According to ML-DFT (r2SCAN), orthorhombic Zr26CoCuTc4 intermetallic (space group Pmmn) has an rms band velocity at the Fermi level of 1.97 ×10⁵ m/s.
At the ML-DFT (r2SCAN) level, monoclinic Mg3Al3Zn16Pd2 intermetallic (space group C2/m) shows an rms band velocity at the Fermi level of 8.1 ×10⁵ m/s.
According to ML-r²SCAN+rVV10, monoclinic Hf3Cr3S4 (hafnium chromium sulfide) (space group Pm) has an rms band velocity at the Fermi level of 2.48 ×10⁵ m/s.
At the ML-DFT (r2SCAN) level, rhombohedral Sr2InS (strontium indium sulfide) (space group R-3m) shows an rms band velocity at the Fermi level of 4.93 ×10⁵ m/s.
According to ML-DFT (r2SCAN), La2Pd4Ga5 (space group Fmmm) has an rms band velocity at the Fermi level of 5.22 ×10⁵ m/s.
According to ML-DFT (r2SCAN), orthorhombic YMg4Zn intermetallic (space group Pmma) has an rms band velocity at the Fermi level of 5.37 ×10⁵ m/s.
According to ML-DFT (r2SCAN), tetragonal Au5Ga3 intermetallic (space group P-4m2) has an rms band velocity at the Fermi level of 8.7 ×10⁵ m/s.
At the ML-DFT (r2SCAN) level, monoclinic PbSn2 intermetallic (space group C2/m) shows an rms band velocity at the Fermi level of 11.8 ×10⁵ m/s.
According to ML-DFT (r2SCAN), orthorhombic Sr2Ir9In16 intermetallic (space group Immm) has an rms band velocity at the Fermi level of 4.26 ×10⁵ m/s.
At the ML-r²SCAN+rVV10 level, hexagonal CaHgC4 (calcium mercury carbide) (space group P6/mmm) shows an rms band velocity at the Fermi level of 8.8 ×10⁵ m/s.
According to ML-DFT (r2SCAN), Sc3CoIn3Ge2 (space group P-62m) has an rms band velocity at the Fermi level of 4.04 ×10⁵ m/s.
At the ML-DFT (r2SCAN) level, tetragonal YPtSn3 intermetallic (space group I-4m2) shows an rms band velocity at the Fermi level of 6.80 ×10⁵ m/s.
At the ML-DFT (r2SCAN) level, tetragonal YTiMoIr2 intermetallic (space group I41/amd) shows an rms band velocity at the Fermi level of 4.04 ×10⁵ m/s.
At the ML-DFT (r2SCAN) level, hexagonal LaSi6As4 (space group P-6m2) shows an rms band velocity at the Fermi level of 4.86 ×10⁵ m/s.
According to ML-DFT (r2SCAN), monoclinic Ti5ScCo4 intermetallic (space group C2/m) has an rms band velocity at the Fermi level of 2.13 ×10⁵ m/s.
At the ML-DFT (r2SCAN) level, orthorhombic Ca2PdCuAl4 intermetallic (space group Amm2) shows an rms band velocity at the Fermi level of 6.45 ×10⁵ m/s.
At the ML-r²SCAN+rVV10 level, monoclinic RhPd2Bi4 intermetallic (space group C2/m) shows an rms band velocity at the Fermi level of 6.84 ×10⁵ m/s.
At the ML-DFT (r2SCAN) level, monoclinic Sr8PAg2 (space group C2/m) shows an rms band velocity at the Fermi level of 2.85 ×10⁵ m/s.
At the ML-r²SCAN+U level, orthorhombic NiGaO3 (nickel gallium oxide) (space group Imma) shows an rms band velocity at the Fermi level of 2.10 ×10⁵ m/s.
According to ML-DFT (r2SCAN), orthorhombic La2RhPdGa4 intermetallic (space group Amm2) has an rms band velocity at the Fermi level of 4.22 ×10⁵ m/s.
At the ML-DFT (r2SCAN) level, MnNi5In7 (space group Imm2) shows an rms band velocity at the Fermi level of 3.80 ×10⁵ m/s.
At the ML-DFT (r2SCAN) level, cubic Ag3Pd intermetallic (space group Pm-3m) shows an rms band velocity at the Fermi level of 11.4 ×10⁵ m/s.
At the ML-DFT (r2SCAN) level, orthorhombic CaLaAl2Ru4 intermetallic (space group Pmma) shows an rms band velocity at the Fermi level of 3.54 ×10⁵ m/s.
At the ML-DFT (r2SCAN) level, tetragonal Zr2HfAg intermetallic (space group P4/mmm) shows an rms band velocity at the Fermi level of 3.80 ×10⁵ m/s.